crystal & symmetry & method & permittivity at 633 nm (ε2) \\
\hline
InAuSc2 & No. 225 & ML-DFT (r2SCAN) & 12.6 \\
Sr12Mg9Zr5Cu10 & P63/mmc & ML-DFT (r2SCAN) & 13.2 \\